rhombohedral Ca<sub>2</sub>PaAs<sub>3</sub> (space group R-3c, #167) | ML-DFT-r2SCAN | Young's modulus: 96 GPa
monoclinic CaFeSiO<sub>5</sub> (space group C2/c, #15) | ML-r²SCAN shifted to the HSE06 gap | refractive index at 589 nm: 2.72